Surrogate-model predictions

Within ML-estimated HSE06, a P_Mo substitution next to an extra, interstitial Cr atom in molybdenite (MoS2) (P63/mmc) is found to have a binding energy (positive if they attract) (between neutral defects) of 2.04 eV. Within ML-predicted HSE06, the nearest-neighbour configuration of the Al_Ga substitutional defect and O at a site normally held by P in zinc-blende GaP is found to have an energy gain upon Al_Ga(0) + O_P(-1) → Al_Ga–O_P(-1) of 0.55 eV.